We used a machine-learned model to estimate what the named method would give for every value below; these are not calculations or measurements. Some random noise has been added.

The predicted pair binding energy (neutral pair from neutral constituents, positive if bound) for a Zr–Sc defect pair (Zr_i–Sc_i) in gallium(III) nitride, using ML-DFT-HSE06, is 0.24 eV.
For the Cr_i-Sc_i associate in θ-Al2O3, the pairing energy for neutral pair from neutral constituents (energy cost of separating the pair) expected from ML-DFT-HSE06 is 0.79 eV.
In the ML-DFT-HSE06 description of the (Ni_Ga + Au_i) complex in GaN (gallium nitride), the E_b (neutral pair from neutral constituents, > 0 is attractive) is 2.6 eV.
Entry for the complex formed by Zr-site Sb and a Hf vacancy defect in HfZrO$_{4}$ (Pc, an ordered alloy): ML-DFT-HSE06 binding energy (positive if they attract) (between neutral defects) = 4.0 eV.
The binding energy (positive if they attract) (between neutral defects) that ML-DFT-HSE06 assigns to a complex of a boron-site vacancy and a silver-for-boron substitution (V$_\text{B}$–Ag$_\text{B}$) in cubic BAs is 2.55 eV.
Method: ML-DFT-HSE06; property: E_bind (neutral defects, positive means attraction); structure: the molybdenum-bromine pair (Mo_i–Br_C) in 4H-carborundum; value: about 1.37 eV.
Q: What is the ML-DFT-HSE06 binding energy (positive if they attract) (between neutral defects) for Cl on O's site next to interstitial Na in rutile GeO2 (P42/mnm)? A: 0.17 eV.
We report the ML-DFT-HSE06 binding energy (isolated defects minus complex) for neutral pair from neutral constituents for Li at an interstitial site neighboring As at the Be position in wurtzite beryllium oxide (P6$_{3}$mc) as 0.84 eV.
For the nitrogen-niobium pair (N_O–Nbᵢ) in Cu₂O (Pn-3m), the binding energy (positive if they attract) (between neutral defects) at the ML-DFT-HSE06 level of theory is about 2.1 eV.
In ML-DFT-HSE06, the pairing energy (energy released on pairing) for neutral pair from neutral constituents associated with a defect pair of a Ru interstitial and In on the Zr site (Ru_i–In_Zr) in ZrSiO4 (No. 141) is 5.2 eV.
Turning to a vacancy of O next to Sc on Cu's site in Cu2O (Pn-3m), the ML-DFT-HSE06 binding energy (positive if they attract) (between neutral defects) amounts to about 0.0 eV.
The ML-DFT-HSE06 prediction for the pair binding energy (positive = bound) for neutral defects of P on O's site next to Pt on N's site in Si2N2O (Cmc21) is 1.2 eV.
The ML-DFT-HSE06 result for the binding energy (positive if they attract) (between neutral defects) of interstitial Pd next to interstitial Ru in α-Al2O3 (R-3c) is 1.1 eV.
In the ML-DFT-HSE06 description of a pair made of an interstitial Sc atom and a Cd-for-Y substitution in cubic Y2O3 (Ia-3, No. 206), the complex binding energy for neutral defects (energy cost of separating the pair) is 5.7 eV.
For the nearest-neighbour configuration of a single Sc adatom and a vacancy on the Mo sublattice in monolayer MoSe2, ML-DFT-HSE06 gives the neutral-state binding energy as about 6.2 eV.
ML-DFT-HSE06 predicts the binding energy (positive if they attract) (between neutral defects) for Co on Ti's site next to Sn on Ti's site in anatase TiO2 (I41/amd) to be 0.9 eV.
With the ML-DFT-HSE06 functional, the binding energy of the complex (energy cost of separating the pair) for neutral pair from neutral constituents for Au on Sc's site next to interstitial Mo in cubic Sc2O3 (Ia-3) works out to about 5.2 eV.
